Machine-learning estimates, not calculations

formula & theory & remark & work of separation [J/m²] \\
\hline
TiGa₃(112) on top of WO₃(001) & ML-r2SCAN+rVV10 & this method failed a lab check: work of separation & 1.4 \\
YCuS₂(100) on top of Ba₃P₄(110) & ML-r2SCAN+rVV10 & - & 0.9 \\
I4/mmm XeF2(101) on P4/nmm NdSF(001) & ML-r2SCAN+rVV10 & - & 0.7 \\
Ag(110) on top of YGe(001) & ML-r2SCAN+rVV10 & - & 2 \\
Cmcm NbB(001) on P6/mmm AlB2(10-11) & ML-r2SCAN+rVV10 & - & 3.4 \\
Fe(100) on top of LiTl(110) & ML-r2SCAN+rVV10 & - & 2.5 \\
VRh₃(110) on top of YB₁₂(110) & ML-r2SCAN+rVV10 & - & 5 \\
F-43m GaN(110) on Pnma SrCaSi(100) & ML-r2SCAN+rVV10 & - & 1.7 \\
TlBr(100) on top of ZnTe(100) & ML-r2SCAN+rVV10 & - & 0.2 \\
Ti₂AlN(0001) on top of NaNO₃(112̄0) & ML-r2SCAN+rVV10 & this method failed a lab check: work of separation & 6 \\
Ir(111) on top of Ag(111) & ML-r2SCAN+rVV10 & - & 3.2 \\
RbNdSe₂(101̄4) on top of CaF₂(110) & ML-r2SCAN+rVV10 & - & 0.5 \\
Na(100) on top of MgCu₂(110) & ML-r2SCAN+rVV10 & - & 1.3 \\
Ta₂GaC(0001) on top of RbDyO₂(0001) & ML-r2SCAN+rVV10 & this method failed a lab check: work of separation & 0.5 \\
Sn(110) on top of Sm₂O₂Te(103) & ML-r2SCAN+rVV10 & this method failed a lab check: work of separation & 0.7 \\
Nb₃Au(110) on top of ZrW₂(110) & ML-r2SCAN+rVV10 & - & 6 \\
CoPt(101) on top of KBr(110) & ML-r2SCAN+rVV10 & this method failed a lab check: work of separation & 0.5 \\
C2/m NbAs2(001) on P4/mbm Nb3B2(110) & ML-r2SCAN+rVV10 & - & 3.9 \\
PtSn₂(111) on top of Fe₃Si(111) & ML-r2SCAN+rVV10 & - & 2.8 \\
LaRhO₃(001) on top of BaMgF₄(010) & ML-r2SCAN+rVV10 & - & 1 \\
Ge(110) on top of AgGaS₂(101) & ML-r2SCAN+rVV10 & - & 1.1 \\
ZrB₂(101̄1) on top of Cu₃NbS₄(110) & ML-r2SCAN+rVV10 & this method failed a lab check: work of separation & 1.6 \\
VTc(110) on top of Na₂S₅(011) & ML-r2SCAN+rVV10 & this method failed a lab check: work of separation & 2.8 \\
P63/mmc ZrNi3(10-10) on P6/mmm YSi2(11-20) & ML-r2SCAN+rVV10 & - & 3.4 \\